A fitted model's guesses for real and hypothetical materials

ML-r²SCAN+rVV10 run on Sr₃NbAs₃O in No. 62 (remark: without LO-TO splitting) finished: ω_max(Γ) = 690 cm⁻¹
ML-r2SCAN meta-GGA run on copper(III) fluoride (CuF₃) in No. 182 (remark: without LO-TO splitting) finished: ω_max(Γ) = 570 cm⁻¹
ML-r²SCAN+rVV10 run on BaLi₂SiS₄ in No. 121 (remark: without LO-TO splitting) finished: ω_max(Γ) = 504 cm⁻¹
ML-r²SCAN+U run on Mg₂VMoO₆ in No. 11 (remark: without LO-TO splitting) finished: ω_max(Γ) = 772 cm⁻¹
ML-r2SCAN meta-GGA run on Cu₂HgAs₂H₃WO₁₃ in No. 8 (remark: without LO-TO splitting) finished: ω_max(Γ) = 3438 cm⁻¹
ML-r2SCAN meta-GGA run on Fe2Pt in C2/m (remark: without LO-TO splitting) finished: ω_max(Γ) = 270 cm⁻¹
ML-r2SCAN meta-GGA run on Y₃ZrPd₄ in No. 6 (remark: without LO-TO splitting) finished: ω_max(Γ) = 193 cm⁻¹
ML-r2SCAN meta-GGA run on BaSr3CaCd3O8 in Cc (remark: without LO-TO splitting) finished: ω_max(Γ) = 523 cm⁻¹